Machine-learning estimates, not calculations

Calculations on the orthorhombic NiGe (001)/orthorhombic BaCO$_3$ (101) interface with estimated r²SCAN+rVV10 (remark: this method failed a lab check: work of separation) yield a W$_{sep}$ of 0.51 J m⁻².